formula, symmetry, system, theory, remark, (-1/0) CTL above the VBM [eV]
RaGe7P12, R-3, interstitial P, ML-r2SCAN+rVV10 with HSE06 band edges, further charges may be stable, 1.0